# Approximate values from a learned model for possibly hypothetical materials

At the ML-r2SCAN meta-GGA level, a single calcium impurity atom in body-centered cubic Ti shows a heat of solution ΔH_sol from the pure element of 2.0 eV.
At the ML-r2SCAN meta-GGA level, CsRbBr2 [P321] shows a shear modulus of 5 GPa.
According to ML-r2SCAN meta-GGA, PtFe3Sc2Ge4 [P-4m2, tetragonal] has a ħω_p of 2.1 eV.
According to ML-r²SCAN+rVV10, the (201) surface plane of Tb2C2Se [C2/m, monoclinic] has a work function φ of 3.1 eV.